Approximate values from a learned model for materials that may not exist (not simulated directly):

1. Y11Ni4Al9 (Cmmm): ML-DFT-r2SCAN resistivity times mean free path along worst axis 68 ×10⁻¹⁶ Ω m²
2. Ga1 La3 N1 (Pnma): ML-r2SCAN+rVV10 resistivity times mean free path along worst axis 41.6 ×10⁻¹⁶ Ω m²
3. Hf1 Ir3 Mn8 Sc2 (P-6m2): ML-DFT-r2SCAN resistivity times mean free path along worst axis 39.7 ×10⁻¹⁶ Ω m²
4. Ga1 Pd1 Sc1 (P4/nmm): ML-DFT-r2SCAN resistivity times mean free path along worst axis 18.2 ×10⁻¹⁶ Ω m²
5. Ti4Al2Si2Se3S11 (C2/m): ML-r2SCAN+rVV10 resistivity times mean free path along worst axis 741 ×10⁻¹⁶ Ω m²
6. ordered La2AgIn0.5Al0.5 (R-3m): ML-DFT-r2SCAN resistivity times mean free path along worst axis 28.1 ×10⁻¹⁶ Ω m²
7. Ga1 La2 Rh4 Sn3 (P-4m2): ML-DFT-r2SCAN resistivity times mean free path along worst axis 33.1 ×10⁻¹⁶ Ω m²
8. Sr10YCoCu7Si2 (I-4m2): ML-DFT-r2SCAN resistivity times mean free path along worst axis 72 ×10⁻¹⁶ Ω m²
9. S8 Sc1 Ta4 (P63/mmc): ML-DFT-r2SCAN resistivity times mean free path along worst axis 135 ×10⁻¹⁶ Ω m²
10. Co2 Fe1 Hf2 (Cmmm): ML-DFT-r2SCAN resistivity times mean free path along worst axis 24.0 ×10⁻¹⁶ Ω m²
11. Ga2 Ge2 Sr3 (C2/m): ML-DFT-r2SCAN resistivity times mean free path along worst axis 82 ×10⁻¹⁶ Ω m²
12. Fe6 Ga2 La3 Ni3 Si3 (Cmcm): ML-DFT-r2SCAN resistivity times mean free path along worst axis 47.7 ×10⁻¹⁶ Ω m²
13. Fe3 Ir14 Y6 Zn12 (P3m1): ML-DFT-r2SCAN resistivity times mean free path along worst axis 62 ×10⁻¹⁶ Ω m²
14. Ca3ScAg2 (P4/mmm): ML-DFT-r2SCAN resistivity times mean free path along worst axis 29.0 ×10⁻¹⁶ Ω m²
15. Y3Ni6P5 (P-62m): ML-DFT-r2SCAN resistivity times mean free path along worst axis 30.0 ×10⁻¹⁶ Ω m²
16. Pd5 Pt1 Zn6 (Immm): ML-DFT-r2SCAN resistivity times mean free path along worst axis 16.2 ×10⁻¹⁶ Ω m²
17. Ga2 Mg1 Zn6 (Immm): ML-DFT-r2SCAN resistivity times mean free path along worst axis 11.1 ×10⁻¹⁶ Ω m²
18. Ga1 Rh2 Zn1 (P4/mmm): ML-DFT-r2SCAN resistivity times mean free path along worst axis 13.4 ×10⁻¹⁶ Ω m²
19. Eu4 Mg2 Sc9 Zn3 (P-3m1): ML-DFT-r2SCAN resistivity times mean free path along worst axis 66 ×10⁻¹⁶ Ω m²
20. Pd5Sc (Pmmn): ML-DFT-r2SCAN resistivity times mean free path along worst axis 17.6 ×10⁻¹⁶ Ω m²
21. Ag2 O3 Pd1 (Imma): ML-DFT-r2SCAN resistivity times mean free path along worst axis 308 ×10⁻¹⁶ Ω m²
22. C4 Hf3 Mg1 (R-3m): ML-DFT-r2SCAN resistivity times mean free path along worst axis 17.1 ×10⁻¹⁶ Ω m²
23. AgAuF (P3m1): ML-DFT-r2SCAN resistivity times mean free path along worst axis 136 ×10⁻¹⁶ Ω m²
24. Ga1 Zn2 (P6/m): ML-DFT-r2SCAN resistivity times mean free path along worst axis 11.8 ×10⁻¹⁶ Ω m²
25. Ag1 Al5 Ga4 (C2/m): ML-DFT-r2SCAN resistivity times mean free path along worst axis 8.8 ×10⁻¹⁶ Ω m²
26. CrAuGa (P-6m2): ML-DFT-r2SCAN resistivity times mean free path along worst axis 24.5 ×10⁻¹⁶ Ω m²
27. Ir2 Si1 Zr1 (Cmcm): ML-DFT-r2SCAN resistivity times mean free path along worst axis 26.0 ×10⁻¹⁶ Ω m²
28. B4 Re3 (Immm): ML-DFT-r2SCAN resistivity times mean free path along worst axis 14.2 ×10⁻¹⁶ Ω m²
29. Bi1 Rh2 Sr1 (R-3m): ML-DFT-r2SCAN resistivity times mean free path along worst axis 67 ×10⁻¹⁶ Ω m²
30. Ba1 C1 Co2 La1 Sn2 (Cm): ML-DFT-r2SCAN resistivity times mean free path along worst axis 59 ×10⁻¹⁶ Ω m²
31. Au4 Ca1 Sr1 Ti1 Zn3 (P1): ML-DFT-r2SCAN resistivity times mean free path along worst axis 44.1 ×10⁻¹⁶ Ω m²
32. Sc3ZrS (Cm): ML-DFT-r2SCAN resistivity times mean free path along worst axis 82 ×10⁻¹⁶ Ω m²